Estimates for ideal, clean interfaces

interface between Fe(110) and B2O3(01−11) by ML-r²SCAN+rVV10 (remark: this method failed a lab check: a work of adhesion's change between two substrates) => interface separation energy 0.8 J/m2
RuGe(100)/HfGeO4(001) junction by ML-r²SCAN+rVV10 => work of separation per unit area 1.2 J/m2
R3m Ga3PO7(11-20) on Fm-3m BaSe(100) by ML-r²SCAN+rVV10 => work of separation per unit area 1.7 J/m2
Fe3Al(110)/Ta2C(0001) junction by ML-r²SCAN+rVV10 => work of separation per unit area 4.8 J/m2
Tl(10-10)/SrZnF4(001) junction by ML-r²SCAN+rVV10 (remark: this method failed a lab check: work of separation) => work of separation per unit area 0.3 J/m2
YCrO3(001)/Si3Ge(110) [diamond structure (100)] junction by ML-r²SCAN+rVV10 => work of separation per unit area 1.6 J/m2
fcc Co(110)/V3Sb(100) junction by ML-r²SCAN+rVV10 => work of separation per unit area 4.5 J/m2
PdGa(100)/Zn3Mo2O9(101) junction by ML-r²SCAN+rVV10 (remark: this method failed a lab check: work of separation) => work of separation per unit area 0.6 J/m2
P2/c InNbO4(110) on P3221 SiO2(10-10) by ML-r²SCAN+rVV10 => work of separation per unit area 1.8 J/m2
Cu3Al(021)/hexagonal NbN(10-10) junction by ML-r²SCAN+rVV10 => work of separation per unit area 1.8 J/m2
Sr4P2O(001)/MgCO3(10-14) junction by ML-r²SCAN+rVV10 => work of separation per unit area 0.6 J/m2
MnBi(10-10)/VRh3(110) junction by ML-r²SCAN+rVV10 => work of separation per unit area 3.1 J/m2
Sn(100)/DyH2(111) junction by ML-r²SCAN+rVV10 => work of separation per unit area 1.4 J/m2
R-3m CuCrO2(1-102) on P-43m Cu3TaTe4(100) by ML-r²SCAN+rVV10 => work of separation per unit area 0.7 J/m2
Nb2GaC(0001)/cubic ZnS(110) junction by ML-r²SCAN+rVV10 (remark: this method failed a lab check: work of separation) => work of separation per unit area 2.8 J/m2
Cu3Al(021)/BaCu2Se2(100) junction by ML-r²SCAN+rVV10 (remark: this method failed a lab check: work of separation) => work of separation per unit area 2 J/m2